Estimates for ideal, clean interfaces

crystal & theory & remark & work of separation [J/m²] \\
\hline
orthorhombic V$_{6}$Si$_{5}$(010)/hexagonal YB$_{2}$(10$\bar{1}$0) & ML-estimated r2SCAN+rVV10 & - & 4.9 \\
Y(0001)/KBr(001) & ML-estimated r2SCAN+rVV10 & this method failed a lab check: a work of adhesion's change between two substrates & 0.4 \\